Estimates, from a fitted model

Columns: ML-estimated fundamental gap [eV]; ML-estimated formation enthalpy [eV/atom]; ML-estimated thermal conductivity [W/(cm K)]; ML-estimated ion-clamped dielectric constant; ML-estimated T_m [kelvins]
RbSb<sub>3</sub>Te<sub>2</sub>O<sub>12</sub>, 3.76 -1.5 0.0212 3.76 1200
HgSrGeS<sub>4</sub>, 3.01 -1.0 0.0076 5.5 1200
AgLuS<sub>2</sub>, 2.56 -1.5 0.0124 6.3 1500
Mn<sub>2</sub>Ca<sub>2</sub>Sb<sub>2</sub>O, 0.79 -1.3 0.0236 9.8 1500
CdBiBr0.92Cl0.08O2, 2.84 -1.3 0.0103 4.83 1100
Na<sub>2</sub>Cd<sub>0.94</sub>Mg<sub>0.06</sub>Ge<sub>2</sub>S<sub>6</sub>, 2.83 -0.8 0.0116 4.43 930
SnRbBr<sub>2</sub>Cl, 2.44 -1.4 0.00477 3.84 590
tetragonal FeAg<sub>0.15</sub>Cu<sub>0.85</sub>Se<sub>2</sub> (P-42c), 0.19 -0.35 0.0491 12.7 1000
Mg<sub>3</sub>As<sub>1.84</sub>P<sub>0.16</sub>, 1.81 -0.77 0.0288 7.7 1600
Sn<sub>2</sub>H<sub>6</sub>S, 4.15 0.04 0.0333 4.19 330
Ta<sub>2</sub>InPS<sub>10</sub>, 1.97 -0.71 0.0133 5.8 1100
BaInH4BrO4, 4.25 -1.7 0.0144 3.03 960
Cr1.78Ga0.22O3 (R-3c), 3.33 -2.3 0.087 5.4 2300
BeCu<sub>2</sub>Sn<sub>0.8</sub>Ge<sub>0.2</sub>Te<sub>4</sub>, 0.83 -0.25 0.0334 11.3 1000
Ga<sub>0.59</sub>Sb<sub>1.41</sub>Te<sub>0.03</sub>, 0.55 -0.15 0.0233 20.2 800
K<sub>0.44</sub>Rb<sub>0.56</sub>Dy<sub>2</sub>Cl<sub>7</sub>, 6.05 -2.5 0.0074 2.98 910